Calculated results with some random noise added

ferroelectric orthorhombic HfO2, Ti on Hf's site next to Zr on Hf's site
functional: approximate HSE06
energy released by the reaction Ti_Hf(-1) + Zr_Hf(0) → Ti_Hf–Zr_Hf(-1): -0.11 eV